Machine-learning estimates for materials that may not exist

We ran ML-r2SCAN+rVV10 on VRb3Te2Se2 (Fmm2) and found that its CBM effective mass is 1.47 m0.
When LiTlGeCl6 (P312) is calculated with ML-r2SCAN+rVV10, the CBM effective mass is 1.06 m0.
We ran ML-r2SCAN+U on Zn14VNb3Mn9O40 (P4/mmm) and found that its CBM effective mass is 1.87 m0.
We ran ML-DFT-r2SCAN on Sc2Zn2O5 (Pnma) and found that its CBM effective mass is 0.49 m0.
We ran ML-HSE06 with spin-orbit coupling where it matters, over all directions on Ti2SrO5 (Pnma) and found that its CBM effective mass is 1.97 m0.
When In2Sr3F12 (P4/mbm) is calculated with ML-DFT-r2SCAN, the CBM effective mass is 0.64 m0.
We ran ML-r2SCAN+rVV10 on C6H4BrAg2N5 (Cc) and found that its CBM effective mass is 4.6 m0.
We ran ML-DFT-r2SCAN on NaRbKCsF4 (P3) and found that its CBM effective mass is 0.52 m0.
When Pd3HgNa4F12 (Im-3) is calculated with ML-DFT-r2SCAN, the CBM effective mass is 7.6 m0.
When HfPuRa2O6 (C2/m) is calculated with ML-DFT-r2SCAN, the CBM effective mass is 12.2 m0.
We ran ML-r2SCAN+rVV10 on C16H22O2 (P-1) and found that its CBM effective mass is 5.2 m0.
We ran ML-r2SCAN+rVV10 on CuTeSeI (P21/c) and found that its CBM effective mass is 0.83 m0.
When MnIn2Cl4 (Fddd) is calculated with ML-r2SCAN+U+rVV10, the CBM effective mass is 0.69 m0.
We ran ML-DFT-r2SCAN on ZnNa3Li3F8 (R-3m) and found that its CBM effective mass is 0.66 m0.
We ran ML-r2SCAN+rVV10 on Ag2RbK3As2 (Pm) and found that its CBM effective mass is 0.38 m0.
We ran ML-DFT-r2SCAN on IrMo6Ag3In2O24 (Pnma) and found that its CBM effective mass is 4.5 m0.